ML estimates for real and hypothetical materials (not simulated directly):

amorphous Al0.7Be0.3O1.35 on GaN by ML-r2SCAN with hybrid band edges (remark: a learned potential made the glass; this method failed a lab check) -> conduction-edge offset (Al0.7Be0.3O1.35 minus GaN) 2.72 eV
amorphous Nd0.7Ta0.3O1.8 on InP by ML-r2SCAN with hybrid band edges (remark: a learned potential made the glass; this method failed a lab check; 4f levels left out) -> conduction-edge offset (Nd0.7Ta0.3O1.8 minus InP) 2.49 eV
amorphous GaO1.29N0.14 on Ge by ML-r2SCAN with hybrid band edges (remark: a learned potential made the glass; this method failed a lab check) -> conduction-edge offset (Ga1O1.29N0.14 minus Ge) 0.25 eV
amorphous Hf0.7Ga0.3O1.85 on ML WSe2 by ML-r2SCAN with hybrid band edges (remark: a learned potential made the glass; this method failed a lab check) -> conduction-edge offset (Hf0.7Ga0.3O1.85 minus WSe2) 1.13 eV
amorphous La0.7Ra0.3O1.35 on 4H-SiC by ML-r2SCAN with hybrid band edges (remark: a learned potential made the glass; this method failed a lab check) -> conduction-edge offset (La0.7Ra0.3O1.35 minus 4H-SiC) -0.23 eV
amorphous La0.6Ga0.4O1.5 on monolayer MoSe2 by ML-r2SCAN with hybrid band edges (remark: a learned potential made the glass; this method failed a lab check) -> conduction-edge offset (La0.6Ga0.4O1.5 minus MoSe2) 2.63 eV
amorphous Ta0.7Rh0.3O2.2 on GaN by ML-r2SCAN with hybrid band edges (remark: a learned potential made the glass; this method failed a lab check) -> conduction-edge offset (Ta0.7Rh0.3O2.2 minus GaN) 1.03 eV
amorphous Hf0.7Ge0.3O1.45N0.36 on InP by ML-r2SCAN with hybrid band edges (remark: a learned potential made the glass; this method failed a lab check) -> conduction-edge offset (Hf0.7Ge0.3O1.45N0.36 minus InP) 2.15 eV
amorphous Y0.5Mg0.5O0.91N0.23 on ML WSe2 by ML-r2SCAN with hybrid band edges (remark: a learned potential made the glass; this method failed a lab check) -> conduction-edge offset (Y0.5Mg0.5O0.91N0.23 minus WSe2) 2.27 eV
amorphous Ge0.7Tb0.3O1.85 on GaN by ML-r2SCAN with hybrid band edges (remark: a learned potential made the glass; this method failed a lab check; 4f levels left out) -> conduction-edge offset (Ge0.7Tb0.3O1.85 minus GaN) 1.21 eV
amorphous Ga0.6Sr0.4O1.3 on 4H-SiC by ML-r2SCAN with hybrid band edges (remark: a learned potential made the glass; this method failed a lab check) -> conduction-edge offset (Ga0.6Sr0.4O1.3 minus 4H-SiC) -0.45 eV
amorphous MgO on InGaP2 by ML-r2SCAN with hybrid band edges (remark: a learned potential made the glass; this method failed a lab check) -> conduction-edge offset (MgO minus InGaP2) 1.43 eV
amorphous P0.9Y0.1O2.4 on Ge by ML-r2SCAN with hybrid band edges (remark: a learned potential made the glass; this method failed a lab check) -> conduction-edge offset (P0.9Y0.1O2.4 minus Ge) 4.74 eV
amorphous Nd0.7B0.3O1.5 on 4H-SiC by ML-r2SCAN with hybrid band edges (remark: a learned potential made the glass; this method failed a lab check; 4f levels left out) -> conduction-edge offset (Nd0.7B0.3O1.5 minus 4H-SiC) 0.60 eV
amorphous Mn0.8Mg0.2O on SiGe by ML-r2SCAN with hybrid band edges (remark: a learned potential made the glass; this method failed a lab check) -> conduction-edge offset (Mn0.8Mg0.2O1 minus SiGe) 0.98 eV
amorphous Lu0.7Ta0.3O1.54N0.17 on GaN by ML-r2SCAN with hybrid band edges (remark: a learned potential made the glass; this method failed a lab check) -> conduction-edge offset (Lu0.7Ta0.3O1.54N0.17 minus GaN) 1.45 eV